Estimates, from a fitted model

For each compound: ML-estimated work function [electronvolts]; ML-estimated bulk modulus [gigapascals]
Ba3PbSe is 2.50 28.6
Dy2CuO4 is 5.04 149
TaC0.95O0.05 is 4.09 346
PSe4Rh is 5.15 32.8
Gd10S19 is 4.61 84
Ta2PAuS10 is 5.76 23.3
Hf3B4 is 3.80 224
CsRu2As2 is 1.89 45.2
Pd0.7Zn0.3 is 4.72 163
NaB is 2.55 33.7
Ta0.69Ti0.31B2 is 4.57 298
GeP2S6 is 5.30 14.3
NiIr2 is 5.44 296
NaFeN is 2.82 71
Tm0.92Ce0.08 is 2.97 43.6
HfSe6 is 4.87 25.3
RbN10 is 4.49 14.9
ScN2 is 3.44 188
RbRu2Se2 (I4/mmm) is 2.45 45.3
CsLaO2 is 2.23 67
Mg3Mn3Sn is 3.99 56
IrFe6 is 4.19 164
La0.7Sr0.3B6 is 2.51 170
Ba3LiLu6TaS15 is 4.04 64